Properties predicted by machine learning for known or invented materials (not first-principles results).

The (010) surface of Ba2FeSn3 (Fmmm) was studied in ML-DFT (r2SCAN), where its work function equals 1.83 eV.
The (001) surface of SnPdAl (Pnma) was studied in ML-DFT (r2SCAN), where its work function equals 4.39 eV.
trigonal Ni2Ga3(10-10) (#164) was studied in ML-DFT (r2SCAN), where its work function equals 4.52 eV.
Within ML-DFT (r2SCAN), tetragonal Fe2MnSi(201) (#131) is found to have a work function of 4.26 eV.
Within ML-r²SCAN+rVV10, hexagonal CsSe3Ag3(21-30) (#176) is found to have a work function of 4.57 eV.
The (10-10) surface of Y3As2Te (P-3m1) was studied in ML-r²SCAN+rVV10, where its work function equals 3.49 eV.
The (100) surface of Mg2B9Hf9 (P2/m) was studied in ML-DFT (r2SCAN), where its work function equals 3.83 eV.
trigonal Mn4Cr4In(01-11) (#164) was studied in ML-DFT (r2SCAN), where its work function equals 3.84 eV.
Within ML-r²SCAN+rVV10, monoclinic Zn2SnSb3(010) (#9) is found to have a work function of 4.81 eV.
The (203) surface of FeIr5 (Cmmm) was studied in ML-DFT (r2SCAN), where its work function equals 5.10 eV.
Within ML-DFT-PBEsol, cubic Sc2Ir6Si(110) (#225) is found to have a work function of 4.63 eV.
The (010) surface of Ag4Cu5O10 (P-1) was studied in ML-DFT (r2SCAN), where its work function equals 6.01 eV.
Within ML-DFT (r2SCAN), triclinic CsHg(001) (#2) is found to have a work function of 1.74 eV.
cubic MgTiAu2(110) (#225) was studied in ML-DFT (r2SCAN), where its work function equals 4.15 eV.
Within ML-DFT (r2SCAN), hexagonal SrPtSb(0001) (#194) is found to have a work function of 1.61 eV.
Within ML-DFT (r2SCAN), the (001) surface of RbSn4O8 (I4/m) is found to have a work function of 4.00 eV.